Estimates for ideal, clean interfaces

crystal & theory & remark & work of separation [J/m^2] \\
\hline
WB2(0001) (P6_3/mmc)/Ba3As2O8(0001) (R-3m) & estimated r²SCAN+rVV10 & this method failed a lab check: work of separation & 0.5 \\
CaAg(010) (Cmcm)/Ta5Si3(211) (I4/mcm) & estimated r²SCAN+rVV10 & - & 2 \\
La2Zr2O7(110) (Fd-3m)/GaN(110) (F-43m) & estimated r²SCAN+rVV10 & - & 0.99 \\
Ta(100) (Im-3m)/Na2O(110) (Fm-3m) & estimated r²SCAN+rVV10 & this method failed a lab check: work of separation & 2.13 \\
Ta2N(11-2-1) (P-31m)/Ti(10-10) (P6_3/mmc) & estimated r²SCAN+rVV10 & - & 4.79 \\
TiW(100) (Fd-3m) [bcc (100)]/Cu(100) (Fm-3m) & estimated r²SCAN+rVV10 & - & 3.46 \\
Rh(111) on N-ended MoN(11−20) (δ-MoN structure) & estimated r²SCAN+rVV10 & this method has passed no lab check, and failed one on pairs that react & 2.83 \\
Aem2 Ta3S2(010) on P63/mmc Zr2InN(0001) & estimated r²SCAN+rVV10 & - & 2.32 \\
FePt(001) (P4/mmm)/K2PdCl4(001) (P4/mmm) & estimated r²SCAN+rVV10 & this method failed a lab check: work of separation & 0.13 \\
Pnma Co2Si(100) on Fm-3m NaBr(110) & estimated r²SCAN+rVV10 & this method failed a lab check: work of separation & 0.78 \\
F-43m InSb(110) on I-42d CuInS2(110) & estimated r²SCAN+rVV10 & - & 0.55 \\
Rh(111) deposited on OsB2(210) & estimated r²SCAN+rVV10 & this method has passed no lab check, and failed one on pairs that react & 4.15 \\
R-3c LaCuO3(11-20) on R-3c NdAlO3(10-14) & estimated r²SCAN+rVV10 & this method failed a lab check: work of separation & 3 \\
Cu2CdSnS4(001) (I-42m)/LaCuO2(01-12) (R-3m) & estimated r²SCAN+rVV10 & - & 0.66 \\
Ta3B2(100) (P4/mbm)/ZrN(100) (Fm-3m) & estimated r²SCAN+rVV10 & - & 3.89 \\
Al(001) deposited on SrMoO3(110) & estimated r²SCAN+rVV10 & this method has passed no lab check, and failed one on pairs that react & 1.96 \\
TaB2(10-12) (P6/mmm)/RuO2(100) (P4_2/mnm) & estimated r²SCAN+rVV10 & - & 3.79 \\
Cmcm TaB(001) on I4/m Nb4N5(100) & estimated r²SCAN+rVV10 & - & 3.24 \\
Pm-3m VTc(110) on Fddd SrN6(011) & estimated r²SCAN+rVV10 & this method failed a lab check: work of separation & 2.18 \\
NiS(10-11) (R3m)/Ag(100) (Fm-3m) & estimated r²SCAN+rVV10 & - & 1.46 \\
MoSi2(001) (I4/mmm)/SmRh(100) (Pm-3m) & estimated r²SCAN+rVV10 & - & 4.68 \\
LaRu2(110) (Fd-3m)/ZrTe(10-10) (P-6m2) & estimated r²SCAN+rVV10 & - & 1.88 \\
P-1 HfZrO4(101) [baddeleyite (-101)] on P-3m1 BaMg2P2(10-11) & estimated r²SCAN+rVV10 & - & 1.28 \\
R-3m GaGeTe(0001) on Ia-3 Y2O3(110) & estimated r²SCAN+rVV10 & - & 0.42 \\